Machine-learning estimates, not calculations

{"formula": "cubic ZrN(100) on an orthorhombic MgSiN2(100) substrate", "xc": "estimated r2SCAN+rVV10", "remark": "this method failed a lab check: work of separation", "work of separation [J/m²]": 1.83}